ML-DFT-HSE06 predicts that a-As0.2Te0.8 (remark: a learned potential made the glass) has an estimated gap without tail states of 1.18 eV.
ML-DFT-r2SCAN predicts that a-SiO2-Al2O3-TiO2-MgO (22 mol% Al2O3, 15.9 mol% TiO2 and 7.3 mol% MgO, balance SiO2) (remark: a learned potential made the glass) has an estimated gap with tail states of 3.12 eV.
ML-DFT-HSE06 predicts that a-Ge29S66Si5 (remark: a learned potential made the glass) has an estimated gap without tail states of 3.03 eV.
ML-DFT-HSE06 predicts that a-Ga13Se55Si25Te7 (remark: a learned potential made the glass) has an estimated gap without tail states of 2.52 eV.
ML-DFT-HSE06 gives a-Te0.46Al0.42Sr0.12OxNy (N/(N+O) = 0.26) (remark: a learned potential made the glass) an estimated gap with tail states of 3.07 eV.
ML-DFT-HSE06 gives a-Ga8Ge24S48Te20 (remark: a learned potential made the glass) an estimated gap without tail states of 1.99 eV.
ML-DFT-r2SCAN gives amorphous Si44La44Ta12 oxide (remark: a learned potential made the glass) an estimated gap with tail states of 4.36 eV.
ML-r2SCAN+D3 gives amorphous As57Ge8Se24Te11 (remark: a learned potential made the glass) an estimated gap without tail states of 1.34 eV.
ML-DFT-r2SCAN predicts that a-Si0.92Ta0.08OxNy (N/(N+O) = 0.36) (remark: a learned potential made the glass) has an estimated gap with tail states of 2.52 eV.
ML-DFT-r2SCAN gives a-Y0.58Si0.32Sc0.1OxNy (N/(N+O) = 0.2) (remark: a learned potential made the glass) an estimated gap with tail states of 3.46 eV.
ML-DFT-r2SCAN gives amorphous As50Al50 oxide (remark: a learned potential made the glass) an estimated gap with tail states of 3.59 eV.
ML-DFT-HSE06 gives a-Si0.91Y0.09O1.955 (remark: a learned potential made the glass) an estimated gap with tail states of 6.18 eV.
ML-DFT-r2SCAN gives a-La2O3-TiO2-SiO2 (36.8 mol% SiO2 and 22.7 mol% La2O3, balance TiO2) (remark: a learned potential made the glass) an estimated gap with tail states of 3.47 eV.
ML-DFT-HSE06 gives a-As30Ga46Se14Si10 (remark: a learned potential made the glass) an estimated gap without tail states of 2.00 eV.
ML-DFT-r2SCAN gives a-Al2O3-SrO-SiO2 (40.8 mol% Al2O3 and 7 mol% SiO2, balance SrO) (remark: a learned potential made the glass) an estimated gap with tail states of 3.87 eV.
ML-DFT-r2SCAN gives a-SiO2-Al2O3-La2O3 (28.1 mol% Al2O3 and 2.6 mol% La2O3, balance SiO2) (remark: a learned potential made the glass) an estimated gap with tail states of 4.35 eV.
ML-DFT-HSE06 gives a-As25Ge23S33Se7Zn12 (remark: a learned potential made the glass) an estimated gap without tail states of 2.14 eV.
ML-DFT-r2SCAN predicts that a-Si0.63Ti0.37OxNy (N/(N+O) = 0.35) (remark: a learned potential made the glass) has an estimated gap with tail states of 1.95 eV.
ML-r2SCAN+D3 gives a-As50Ga5Ge5Se40 (remark: a learned potential made the glass) an estimated gap without tail states of 1.50 eV.
ML-DFT-HSE06 predicts that a-Si0.78Al0.22OxNy (N/(N+O) = 0.12) (remark: a learned potential made the glass) has an estimated gap with tail states of 5.20 eV.
ML-DFT-HSE06 gives a-Si0.97Y0.03OxNy (N/(N+O) = 0.37) (remark: a learned potential made the glass) an estimated gap with tail states of 4.50 eV.
ML-DFT-r2SCAN gives a-MgO-SiO2-Al2O3-Ta2O5 (25.1 mol% SiO2, 4.9 mol% Al2O3 and 4.4 mol% Ta2O5, balance MgO) (remark: a learned potential made the glass) an estimated gap with tail states of 4.10 eV.
ML-r2SCAN+D3 gives a-Ga6Ge5Sb31Te58 (remark: a learned potential made the glass) an estimated gap without tail states of 1.01 eV.
ML-r2SCAN+D3 gives a-Al5Ge41Se54 (remark: a learned potential made the glass) an estimated gap without tail states of 1.64 eV.
ML-DFT-HSE06 gives a-As19Ga8Se73 (remark: a learned potential made the glass) an estimated gap without tail states of 2.00 eV.
ML-DFT-HSE06 gives a-Al2O3-SiO2-Y2O3 (43.3 mol% Al2O3 and 6 mol% Y2O3, balance SiO2) (remark: a learned potential made the glass) an estimated gap with tail states of 5.57 eV.
ML-r2SCAN+D3 gives a-Ge22Se78 (remark: a learned potential made the glass) an estimated gap without tail states of 1.77 eV.
ML-DFT-HSE06 predicts that a-Al25Sb29Se46 (remark: a learned potential made the glass) has an estimated gap without tail states of 1.97 eV.
ML-DFT-HSE06 predicts that amorphous Y39Si36Sr25 oxide (remark: a learned potential made the glass) has an estimated gap with tail states of 5.32 eV.
ML-r2SCAN+D3 predicts that amorphous Ge47Si53 (remark: a learned potential made the glass) has an estimated gap without tail states of 1.62 eV.
ML-DFT-HSE06 predicts that amorphous La13As76Se11 (remark: a learned potential made the glass) has an estimated gap without tail states of 1.97 eV.
ML-r2SCAN+D3 predicts that a-As5Ga13S30Se52 (remark: a learned potential made the glass) has an estimated gap without tail states of 1.40 eV.